ML SnS supported on Rh(111) / ML-r2SCAN+rVV10 / unrelaxed work of separation W$_{sep}$ 2.05 J m-2
ML PbI$_2$ supported on Co(0001) / ML-r2SCAN+rVV10 / unrelaxed work of separation W$_{sep}$ 0.59 J m-2
ML WSSe (S side down) supported on Mo(110) / ML-r2SCAN+rVV10 / unrelaxed work of separation W$_{sep}$ 1.61 J m-2
ML ZrNCl supported on TiS$_2$ / ML-r2SCAN+rVV10 / unrelaxed work of separation W$_{sep}$ 0.23 J m-2
monolayer WS2 on In(101) / ML-r2SCAN+rVV10 / unrelaxed work of separation W$_{sep}$ 0.40 J m-2
ML α-In$_2$Se$_3$ (octahedral In down) supported on Ir(111) / ML-r2SCAN+rVV10 / unrelaxed work of separation W$_{sep}$ 1.65 J m-2
ML PtTe$_2$ supported on Au(111) / ML-r2SCAN+rVV10 / unrelaxed work of separation W$_{sep}$ 0.94 J m-2
ML Bi$_2$Te$_3$ supported on Td-WTe$_2$ / ML-r2SCAN+rVV10 / unrelaxed work of separation W$_{sep}$ 0.25 J m-2
ML SnO supported on Al(110) / ML-r2SCAN+rVV10 / unrelaxed work of separation W$_{sep}$ 0.63 J m-2
ML ZrSe$_2$ supported on Ir(100) / ML-r2SCAN+rVV10 / unrelaxed work of separation W$_{sep}$ 1.80 J m-2
monolayer HfS2 on Ru(0001) / ML-r2SCAN+rVV10 / unrelaxed work of separation W$_{sep}$ 1.62 J m-2
ML TiS$_3$ supported on Al(110) / ML-r2SCAN+rVV10 / unrelaxed work of separation W$_{sep}$ 2.09 J m-2
ML WSSe (Se side down) supported on PdTe$_2$ / ML-r2SCAN+rVV10 / unrelaxed work of separation W$_{sep}$ 0.29 J m-2
ML α-In$_2$Se$_3$ (tetrahedral In down) supported on HfSiS / ML-r2SCAN+rVV10 / unrelaxed work of separation W$_{sep}$ 0.29 J m-2
ML SnO supported on Ta(110) / ML-r2SCAN+rVV10 / unrelaxed work of separation W$_{sep}$ 1.74 J m-2
ML SnS$_2$ supported on Pb(110) / ML-r2SCAN+rVV10 / unrelaxed work of separation W$_{sep}$ 0.53 J m-2
ML WS$_2$ supported on HfN(100) / ML-r2SCAN+rVV10 / unrelaxed work of separation W$_{sep}$ 1.25 J m-2
ML arsenene supported on TiC(100) / ML-r2SCAN+rVV10 / unrelaxed work of separation W$_{sep}$ 0.63 J m-2
ML ZrNCl supported on ZrSiSe / ML-r2SCAN+rVV10 / unrelaxed work of separation W$_{sep}$ 0.23 J m-2
monolayer MoS2 on RhTe2 / ML-r2SCAN+rVV10 / unrelaxed work of separation W$_{sep}$ 0.31 J m-2
ML MoSSe (S side down) supported on Sc(0001) / ML-r2SCAN+rVV10 / unrelaxed work of separation W$_{sep}$ 3.03 J m-2
monolayer MoSe2 on Mo(100) / ML-r2SCAN+rVV10 / unrelaxed work of separation W$_{sep}$ 2.01 J m-2
ML ZrNCl supported on V(110) / ML-r2SCAN+rVV10 / unrelaxed work of separation W$_{sep}$ 1.02 J m-2
ML ZrS$_2$ supported on TiC(100) / ML-r2SCAN+rVV10 / unrelaxed work of separation W$_{sep}$ 0.63 J m-2